Estimates from a network trained on simulations

With ML-r²SCAN, we obtain for melt-quenched amorphous Fe$_{0.87}$C$_{0.07}$B$_{0.06}$ (remark: a learned potential made the glass) a density of 7.47 g/cm³.

With ML-r²SCAN, we obtain for TiGa$_{2}$Rb$_{2}$ in I4/mmm a phonon-limited resistivity at 300 K of 74 μΩ cm.

With ML-r2SCAN+rVV10 with HSE06 band edges, we obtain for Cmcm CrB(010) on I-42d CdGeAs2(100) (remark: this method failed a lab check) an electron barrier of 0.11 eV.

Calculations on β-Al$_{0.25}$In$_{0.25}$Ga$_{1.5}$O$_{3}$/β-Al$_{1.25}$In$_{0.5}$Ga$_{0.25}$O$_{3}$ on β-Al$_{0.25}$In$_{0.25}$Ga$_{1.5}$O$_{3}$(−201) with an ML model of a dielectric-dependent hybrid + spin-orbit coupling (remark: this method failed a lab check) yield an electron barrier from the first layer into the second of 0.55 eV.

With ML-r²SCAN, we obtain for Zr$_{3}$Mo$_{2}$Cu in P-3m1 a plasma frequency of 4.33 eV.

Calculations on a W$_{3}$Co/SiO$_{2}$ stack with ML-r²SCAN (remark: a learned potential made the glass; this method failed a lab check) yield an effective work function of 4.22 eV.

Calculations on VWFeCoSi2 in Pmc21 with ML-r²SCAN yield a bulk modulus of 233 GPa.

Calculations on amorphous Ge70Mo20Ti10 oxide with ML-r²SCAN (remark: a learned potential made the glass) yield a static dielectric constant of 7.15.

Calculations on a film of P3$_{2}$21 SiO$_{2}$(10-11) on F-43m NdPdBi(110), fit 2 with ML-r2SCAN+rVV10 (remark: this method failed a lab check) yield a work of separation of 2.07 J/m².

Calculations on glassy Si$_{0.45}$Ge$_{0.3}$Te$_{0.25}$ with ML-r2SCAN with HSE06's shift (remark: a learned potential made the glass; this method failed a lab check) yield an estimated Tauc gap of 0.71 eV.

Calculations on O incorporated on the Fr sublattice ($\mathrm{O_{Fr}}$) in Fr$_{6}$ScSb$_{3}$ in R-3m with ML-HSE (remark: further charges may be stable) yield a transition level above valence band (0/-1) of 0.36 eV.

With ML-r2SCAN, without spin-orbit coupling, over all directions, we obtain for KNaScInO4 in R3m an electron effective mass of 0.45 electron masses.